Surrogate-model predictions

With ML-predicted r2SCAN+rVV10, we obtain for the niobium monoboride (010)/chromium(110) interface (remark: this method has passed no lab check, and failed one on pairs that react) a reversible work per unit area to separate the interface into two free surfaces of 4.07 J/m2.

Calculations on P-6m2 WC(10-10) on Fm-3m Ag(110) with ML-predicted r2SCAN+rVV10 yield a work per unit area to separate the interface into two free surfaces of 2.41 J/m2.

With ML-predicted r2SCAN+rVV10, we obtain for Pmn21 WTe2(001) on F-43m LiAlSi(110) (remark: this method failed a lab check: work of separation) a work per unit area to separate the interface into two free surfaces of 0.33 J/m2.

Calculations on Fm-3m Ag(111) on Fd-3m ZrMo2(110) with ML-predicted r2SCAN+rVV10 yield a work per unit area to separate the interface into two free surfaces of 2.83 J/m2.

With ML-predicted r2SCAN+rVV10, we obtain for a hexagonal cadmium(0001)/tetragonal iridium oxide (100) junction a work per unit area to separate the interface into two free surfaces of 1.66 J/m2.

With ML-predicted r2SCAN+rVV10, we obtain for a cubic neodymium monoselenide (100)/cubic hafnium oxide (111) junction (remark: this method failed a lab check: work of separation) a work per unit area to separate the interface into two free surfaces of 0.99 J/m2.

With ML-predicted r2SCAN+rVV10, we obtain for a tetragonal Gd₂BiO₂(101)/tin selenide (111) (Cmcm) junction (remark: this method failed a lab check: work of separation) a work per unit area to separate the interface into two free surfaces of 0.72 J/m2.

With ML-predicted r2SCAN+rVV10, we obtain for a tetragonal tantalum phosphide (101)/cubic rhodium(111) junction a work per unit area to separate the interface into two free surfaces of 4.69 J/m2.

With ML-predicted r2SCAN+rVV10, we obtain for the zinc metatitanate (10−14)/niobium(110) interface (remark: this method failed a lab check: a work of adhesion's change between two substrates) a reversible work per unit area to separate the interface into two free surfaces of 2.7 J/m2.

With ML-predicted r2SCAN+rVV10, we obtain for a trigonal Ti₆O(0001)/cubic molybdenum(110) junction a work per unit area to separate the interface into two free surfaces of 5.53 J/m2.

With ML-predicted r2SCAN+rVV10, we obtain for a hexagonal vanadium aluminum carbide (0001)/cubic rubidium oxide (111) junction (remark: this method failed a lab check: work of separation) a work per unit area to separate the interface into two free surfaces of 0.76 J/m2.

With ML-predicted r2SCAN+rVV10, we obtain for a cubic praseodymium dihydride (110)/orthorhombic AlGaN₂(010) [wurtzite (10-10)] junction (remark: this method failed a lab check: work of separation) a work per unit area to separate the interface into two free surfaces of 1.66 J/m2.

Calculations on the BaO-terminated barium zirconate (001)/iridium(111) interface with ML-predicted r2SCAN+rVV10 (remark: this method failed a lab check: a work of adhesion's change between two substrates) yield a reversible work per unit area to separate the interface into two free surfaces of 0.94 J/m2.

With ML-predicted r2SCAN+rVV10, we obtain for a hexagonal magnesium(10-10)/cubic iron rhodium (110) junction a work per unit area to separate the interface into two free surfaces of 2.45 J/m2.

With ML-predicted r2SCAN+rVV10, we obtain for RuAl(110) on WSi2(001) (molybdenum disilicide structure) (remark: this method has passed no lab check, and failed one on pairs that react) a reversible work per unit area to separate the interface into two free surfaces of 4.24 J/m2.

Calculations on a tetragonal V₈N(100)/hexagonal SrCuAs(11-20) junction with ML-predicted r2SCAN+rVV10 (remark: this method failed a lab check: work of separation) yield a work per unit area to separate the interface into two free surfaces of 2.52 J/m2.